Surrogate-model predictions

Formula, Space group, Case, Method, Remark, Result
zinc-blende InP, F-43m, Mg on In's site next to Nb on In's site, surrogate HSE06 hybrid DFT, shallow levels aren't counted, transition level ε(+/0) measured down from the CBM 0.32 eV
3C-silicon carbide, "F-43m, cubic", complex formed by a B substitutional on Si and a Ga substitutional on Si (B_{Si}–Ga_{Si}), surrogate HSE06 hybrid DFT, shallow levels aren't counted, transition level ε(0/−) measured from the VBM 0.55 eV
m-hafnium oxide, -, complex formed by a B substitutional on Hf and a Cu interstitial (B_{Hf}–Cu_{i}), estimated HSE06 hybrid DFT, shallow levels aren't counted, transition level ε(2−/3−) measured from the VBM 5.59 eV
α-alumina, "R-3c, rhombohedral", complex formed by a Cu interstitial and a Cu interstitial (Cu_{i}–Cu_{i}), estimated HSE06 hybrid DFT, shallow levels aren't counted, transition level ε(2+/0) measured from the VBM 6.38 eV
monoclinic zirconia, -, complex formed by a Ga substitutional on Zr and a P substitutional on Zr (Ga_{Zr}–P_{Zr}), ML-HSE06 hybrid DFT, -, pair binding energy for Ga_{Zr}^{-} + P_{Zr}^{+} ⇌ (Ga_{Zr}-P_{Zr})^{0} (positive means attraction) 0.74 eV
beta-silicon nitride, -, complex formed by a Te substitutional on N and a H interstitial (Te_{N}–H_{i}), estimated HSE06 hybrid DFT, -, pair binding energy for Te_{N}^{+} + H_{i}^{+} ⇌ (Te_{N}-H_{i})^{2+} (positive means attraction) -0.44 eV
quartz-type germanium dioxide, -, complex formed by a Na substitutional on Ge and a Cl interstitial (Na_{Ge}–Cl_{i}), estimated HSE06 hybrid DFT, -, pair binding energy for Na_{Ge}^{2-} + Cl_{i}^{+} ⇌ (Na_{Ge}-Cl_{i})^{-} (positive means attraction) 3.11 eV
ordered Hf0.5Zr0.5O2, "Pc, monoclinic", "complex formed by an In substitutional on Zr and a Na substitutional on Hf (In_{Zr}–Na_{Hf}), ordered alloy structure", ML-HSE06 hybrid DFT, -, pair binding energy for Fermi level at the host's own trapped hole's level (positive means attraction) 0.58 eV
MgO (magnesium oxide), -, complex formed by an O monovacancy and a Mn interstitial (V_{O}–Mn_{i}), ML-estimated HSE06 hybrid DFT, shallow levels aren't counted, transition level ε(4+/3+) measured down from the CBM 5.11 eV
cubic Y2O3, Ia-3, C on Y's site next to Cl on O's site, ML-HSE06 hybrid DFT, -, pair binding energy for C_{Y}^{2+} + Cl_{O}^{+} ⇌ (C_{Y}-Cl_{O})^{3+} (positive means attraction) 1.1 eV
zircon-type hafnium silicate, -, complex formed by a Se substitutional on O and a H interstitial (Se_{O}–H_{i}), ML-predicted HSE06 hybrid DFT, shallow levels aren't counted, transition level ε(5+/3+) measured from the VBM 0.16 eV
GaN (gallium nitride), -, complex formed by a Be substitutional on Ga and a Ga interstitial (Be_{Ga}–Ga_{i}), ML-HSE06 hybrid DFT, -, pair binding energy for Be_{Ga}^{-} + Ga_{i}^{3+} ⇌ (Be_{Ga}-Ga_{i})^{2+} (positive means attraction) 4.18 eV
AlN (aluminum nitride), -, complex formed by an O substitutional on N and a Zr substitutional on Al (O_{N}–Zr_{Al}), ML-HSE06 hybrid DFT, shallow levels aren't counted, transition level ε(−/2−) measured from the VBM 5.32 eV
rhombohedral lanthanum aluminate, "R-3c, rhombohedral", complex formed by a Re substitutional on La and a Ta substitutional on Al (Re_{La}–Ta_{Al}), ML-HSE06 hybrid DFT, shallow levels aren't counted, transition level ε(−/2−) measured down from the CBM 0.33 eV
ZnO (zinc oxide), -, "interstitial Cu diffusion, q=+2", ML-predicted HSE06 hybrid DFT, -, migration barrier 0.55 eV
CuAu-type In0.5Ga0.5As, -, "complex formed by a C substitutional on Ga and a P substitutional on As (C_{Ga}–P_{As}), ordered alloy structure", ML-predicted HSE06 hybrid DFT, -, pair binding energy for neutral pair from neutral constituents (positive means attraction) 0.07 eV
hexagonal La2O3, P-3m1, W on La's site next to interstitial Cl, ML-predicted HSE06 hybrid DFT, -, pair binding energy for W_{La}^{3+} + Cl_{i}^{-} ⇌ (W_{La}-Cl_{i})^{2+} (positive means attraction) 1.37 eV
Si (silicon), -, complex formed by substitutional Se and a vanadium interstitial, ML-predicted HSE06 hybrid DFT, shallow levels aren't counted, transition level ε(+/0) measured from the VBM 0.97 eV
beta-gallium oxide, "C2/m, monoclinic", complex formed by a F substitutional on O and a Se substitutional on O (F_{O}–Se_{O}), ML-predicted HSE06 hybrid DFT, -, pair binding energy for F_{O}^{+} + Se_{O}^{2+} ⇌ (F_{O}-Se_{O})^{3+} (positive means attraction) -0.48 eV
2H-MoS2, P63/mmc, vacancy of Mo next to interstitial K, estimated HSE06 hybrid DFT, -, pair binding energy for V_{Mo}^{3-} + K_{i}^{+} ⇌ (V_{Mo}-K_{i})^{2-} (positive means attraction) 1.95 eV
alpha-quartz silica, "P3221, trigonal", complex formed by a F substitutional on O and a Cr interstitial (F_{O}–Cr_{i}), estimated HSE06 hybrid DFT, -, pair binding energy for F_{O}^{+} + Cr_{i}^{2+} ⇌ (F_{O}-Cr_{i})^{3+} (positive means attraction) -1.79 eV
2H-tungsten diselenide, "P63/mmc, hexagonal", complex formed by a Re substitutional on W and a Si substitutional on W (Re_{W}–Si_{W}), ML-HSE06 hybrid DFT, -, pair binding energy for Re_{W}^{+} + Si_{W}^{-} ⇌ (Re_{W}-Si_{W})^{0} (positive means attraction) 0.37 eV
InGaZnO4, P2/m, "Be on In's site next to Sr on Ga's site, an ordered alloy", ML-estimated HSE06 hybrid DFT, -, pair binding energy for Be_{In}^{0} + Sr_{Ga}^{-} ⇌ (Be_{In}-Sr_{Ga})^{-} (positive means attraction) 0.87 eV